Surrogate-model predictions

Q: What does surrogate HSE06 give for the Ga–Cd complex (Ga_Zr–Cd_Hf) in HZO [Pc] (ordered mixed crystal) (remark: shallow levels aren't counted)?
A: The (1+/0) charge transition level above the VBM is 0.69 eV.

Task: estimate the ML-HSE06 result for the F–Si complex (Fᵢ–Si_N) in α-gallium nitride (remark: shallow levels aren't counted).
Answer: (6+/5+) charge transition level above the VBM 0.04 eV

Task: estimate the surrogate HSE06 result for the O–Sc complex (Oᵢ–Sc_Si) in β-silicon nitride [P6₃/m] (remark: shallow levels aren't counted).
Answer: (1-/3-) charge transition level above the VBM 3.08 eV

Task: estimate the ML-HSE06 result for the P–Cu complex (P_Si–Cu_Zr) in zircon-type ZrSiO₄ (remark: shallow levels aren't counted).
Answer: (2-/4-) charge transition level above the VBM 6.29 eV

Task: estimate the ML-HSE06 result for the H–P complex (Hᵢ–P_Zn) in cubic zinc selenide (remark: shallow levels aren't counted).
Answer: (2+/0) charge transition level above the VBM 1.09 eV

Q: What does ML-estimated HSE06 give for interstitial Mn next to interstitial Ni in rutile GeO2 [P42/mnm] (remark: shallow levels aren't counted)?
A: The (3+/2+) charge transition level above the VBM is 1.91 eV.

Task: estimate the ML-predicted HSE06 result for the Sn–Sc complex (Sn_Zn–Sc_Zn) in zincite (zinc oxide) (remark: shallow levels aren't counted).
Answer: (2+/1+) charge transition level above the VBM 2.03 eV

Task: estimate the surrogate HSE06 result for the Mn–Fe complex (Mn_Hf–Fe_Hf) in monoclinic hafnia [P2₁/c] (remark: shallow levels aren't counted).
Answer: (2-/3-) charge transition level above the VBM 3.03 eV

Task: estimate the ML-predicted HSE06 result for the F–O complex (Fᵢ–O_C) in cubic diamond (carbon) (remark: shallow levels aren't counted).
Answer: (1+/0) charge transition level above the VBM 1.85 eV

Q: What does ML-estimated HSE06 give for the N–Fe complex (Nᵢ–Feᵢ) in quartz (silica) [P3₂21] (remark: shallow levels aren't counted)?
A: The (0/1-) charge transition level above the VBM is 6.03 eV.

Q: What does ML-estimated HSE06 give for the Co–Sn complex (Coᵢ–Sn_Si) in 4H-silicon carbide (remark: shallow levels aren't counted)?
A: The (2+/1+) charge transition level above the VBM is 0.56 eV.

Q: What does estimated HSE06 give for the Ni–Cu complex (Niᵢ–Cuᵢ) in c-silicon (remark: shallow levels aren't counted)?
A: The (1+/0) charge transition level above the VBM is 0.97 eV.